Machine-learning estimates, not calculations

When P42/mnm TaO2(110) on P63/mmc Li3P(0001) is calculated with ML-predicted r2SCAN+rVV10 (remark: this method failed a lab check: work of separation), the separation work is 1.4 J/m^2.

When Ta₂Si(112) on top of Ti(0001) is calculated with ML-predicted r2SCAN+rVV10, the separation work is 4.8 J/m^2.

When GaN(101̄0) covered by Mo(110) is calculated with ML-predicted r2SCAN+rVV10 (remark: this method failed its lab check), the ideal work of separation (W_sep) is 3.1 J/m^2.

We ran ML-predicted r2SCAN+rVV10 on Sr-terminated SrMoO₃(001) covered by Bi(0001) (remark: this method has passed no lab check, and failed one on pairs that react) and found that its ideal work of separation (W_sep) is 0.7 J/m^2.

We ran ML-predicted r2SCAN+rVV10 on Sr₂TiO₄(001) on top of NdSe₂(100) and found that its separation work is 0.6 J/m^2.

When Fm-3m Yb(110) on F-43m CdTe(110) is calculated with ML-predicted r2SCAN+rVV10 (remark: this method failed a lab check: work of separation), the separation work is 1.6 J/m^2.

We ran ML-predicted r2SCAN+rVV10 on YNiSb(110) on top of Ga₂AsP(112) [zincblende (110)] and found that its separation work is 1.5 J/m^2.

When Cu(111) on top of Na₂O(110) is calculated with ML-predicted r2SCAN+rVV10 (remark: this method failed a lab check: work of separation), the separation work is 1.1 J/m^2.

We ran ML-predicted r2SCAN+rVV10 on Li(110) on top of SrSnO₃(001) (remark: this method failed a lab check: work of separation) and found that its separation work is 2.8 J/m^2.

We ran ML-predicted r2SCAN+rVV10 on TaN(101̄1) [P6̄2m] on top of Ta(111) and found that its separation work is 4.1 J/m^2.

We ran ML-predicted r2SCAN+rVV10 on Mg-terminated KMgF₃(001) covered by Re(0001) (remark: this method failed a lab check: a work of adhesion's change between two substrates) and found that its ideal work of separation (W_sep) is 0.5 J/m^2.

When Fm-3m LaTe(100) on C2/c Y2SiO5(10-1) is calculated with ML-predicted r2SCAN+rVV10 (remark: this method failed a lab check: work of separation), the separation work is 1.2 J/m^2.

When SrAg₅(0001) on top of NdSe(100) is calculated with ML-predicted r2SCAN+rVV10, the separation work is 1.2 J/m^2.

We ran ML-predicted r2SCAN+rVV10 on RhSi(110) on top of Ni₃C(101̄4) and found that its separation work is 4.5 J/m^2.

When FePd(101) on top of LuMg(111) is calculated with ML-predicted r2SCAN+rVV10, the separation work is 3.5 J/m^2.

When Nb₃Ge(100) on top of WC(112̄0) is calculated with ML-predicted r2SCAN+rVV10, the separation work is 5.4 J/m^2.

We ran ML-predicted r2SCAN+rVV10 on Pd₃Sn(100) on top of AgAuF₄(100) (remark: this method failed a lab check: work of separation) and found that its separation work is 1.2 J/m^2.

We ran ML-predicted r2SCAN+rVV10 on NdOCl(001) on top of LiF(100) and found that its separation work is 0.2 J/m^2.

When Cr₃C₂(001) on top of PdCoO₂(0001) is calculated with ML-predicted r2SCAN+rVV10, the separation work is 5.3 J/m^2.

We ran ML-predicted r2SCAN+rVV10 on LaBi(100) on top of Zr₂Si(001) and found that its separation work is 2 J/m^2.

When TaRu(110) on top of LaSn₃(111) is calculated with ML-predicted r2SCAN+rVV10, the separation work is 2.9 J/m^2.

When YRh₂(110) on top of Nb₃Pt(110) is calculated with ML-predicted r2SCAN+rVV10, the separation work is 5.3 J/m^2.

We ran ML-predicted r2SCAN+rVV10 on TiIr₃(111) on top of KLaTe₂(0001) (remark: this method failed a lab check: work of separation) and found that its separation work is 0.4 J/m^2.

When MgBr₂(0001) on top of SrY₂O₄(100) is calculated with ML-predicted r2SCAN+rVV10, the separation work is 0.3 J/m^2.